monoclinic Cu2HfO2 (C2/c) was studied in ML-HSE, where its high-frequency dielectric constant ε_∞ equals 7.12.

rhombohedral Au4MgSrZn2 (R-3m) was studied in ML-r²SCAN, where its ħω_p equals 6.00 eV.

amorphous 48.1In2O3-35.6ZnO-16.3HfO2 (mol%) was studied in ML-r2SCAN+rVV10 (remark: a learned potential made the glass), where its mass per unit volume equals 7.01 g/cm3.

orthorhombic Hf2N3Na(130) surface (Cmcm) was studied in ML-r2SCAN+rVV10, where its E_surf equals 1.49 J/m2.

monoclinic Hf2Li6O7 (C2/c) was studied in ML-r²SCAN, where its electron effective mass m* equals 0.92 m0.

Within ML-RPBE, rhombohedral C2TaTm(10-14) surface (R-3m) is found to have an E_ad of H using RPBE of -0.62 eV.

amorphous La0.62Al0.23Mg0.08Hf0.07O0.876N0.412 was studied in ML-r2SCAN+rVV10 (remark: a learned potential made the glass), where its mass per unit volume equals 5.82 g/cm3.

Within ML-HSE06 with spin-orbit coupling where it matters, averaged at 300 K, over all directions, monoclinic Al2GeMgS3Zn (Pc) is found to have an average effective mass of holes with the HSE06 hybrid functional of 0.68 m0.

Within ML-r2SCAN+U, the (100) surface of Ca2HfO4 (Pbam) (from the bulk band edges) is found to have an ionization potential of 5.39 eV.

Within ML-r2SCAN with HSE06 band edges, YPt2 on a β-Ga2O3(-201) substrate (remark: this method failed a lab check) is found to have an n-SBH of -0.06 eV.

a Pd(111) contact to ML ZrS3 was studied in ML-r2SCAN+rVV10, where its unrelaxed W_sep equals 1.81 J/m2.

Within ML-r²SCAN, amorphous 35La2O3-35Al2O3-17Y2O3-13Sc2O3 (mol%) (remark: a learned potential made the glass) is found to have a static k value of 17.8.

tetragonal CuLiP4Rb4Sc2 (P-42m) was studied in ML-r2SCAN and r2SCAN+rVV10, where its total (electronic + ionic) dielectric constant equals 10.8.

Within an ML model of the study of adsorption in HSE06+D4 (starting from r2SCAN+rVV10's structures), trigonal AgGaTe2(10-10) surface (P3_121) is found to have an O adsorption energy (HSE06+D4) of 1.59 eV.

Within ML-r²SCAN, Mn and Tc on each other's sites in Mn8Al10TcB4 (Imm2) (charge: 0) is found to have a swap energy ΔE_swap for two nearby atoms of 0.04 eV.

Sc2NbWC3H (R-3m) was studied in ML-r²SCAN, where its ħω_p equals 3.32 eV.

tetragonal Ba2Ge4Pd7Pt2 (I4/mmm) was studied in ML-r²SCAN, where its bulk elastic modulus equals 94 GPa.

Within ML-r2SCAN+rVV10 with HSE06 band edges, NaH(100) covered by In(101) (remark: this method failed a lab check) is found to have an n-SBH of 2.26 eV.

Within ML-r2SCAN+rVV10, triclinic As2Se4Sr (P1) is found to have an E_f of -0.72 eV atom⁻¹.

Within ML-r2SCAN with hybrid band edges, the La0.6B0.4O1.5–4H-SiC interface (remark: a learned potential made the glass; this method failed a lab check) is found to have a CBO (La0.6B0.4O1.5 relative to 4H-SiC) of 1.08 eV.

Hg-doped Ag at 600 K was studied in ML-r²SCAN, where its free energy of grain boundary segregation equals -0.13 eV.

Within ML-r²SCAN, orthorhombic Br7In3O2(010) surface (Cmc2_1) is found to have an ionization potential of 7.27 eV.

Cd(0001) deposited on cubic perovskite-type KMgF3(110) was studied in ML-r2SCAN+rVV10 with HSE06 band edges, where its n-SBH equals 3.06 eV.

amorphous 71.5TeO2-12.4ZrO2-12.4TiO2-3.6Ta2O5 (mol%) was studied in ML-r2SCAN+rVV10 (remark: a learned potential made the glass), where its Young's modulus E equals 56 GPa.

A dilute La solute in Cr (Im-3m) was studied in ML-r²SCAN, where its heat of solution with respect to the pure elemental solute equals 4.81 eV.

O-site Br in orthorhombic Ba3CaO4 (Amm2) was studied in ML-HSE (remark: further charges may be stable), where its (+/0) charge transition level above the VBM equals 3.57 eV.

Within ML-r²SCAN, Sc2Te3 (R3) (temperature: 300) is found to have a mean κ_lat at 300 K with no phonon–isotope scattering (r2SCAN phonon BTE) of 2.83 W/m-K.

monoclinic Al9Pt2 (P2_1/c) was studied in ML-r²SCAN, where its modulus of rigidity equals 63 GPa.

Within ML-r²SCAN, amorphous Co72Si20Nb8 (remark: a learned potential made the glass) is found to have a mass per unit volume of 8.03 g/cm3.

Within ML-r²SCAN, hexagonal BaGe3(11-22) surface (P6_3/mmc) is found to have a work function of 3.38 eV.

Within ML-r2SCAN+rVV10, amorphous Ta0.72Li0.28O0.776N0.776 (remark: a learned potential made the glass) is found to have a mass per unit volume of 7.94 g/cm3.

Within ML-r²SCAN, tetragonal BrK2ORb(110) surface (P4/mmm) is found to have an E_surf of 0.25 J/m2.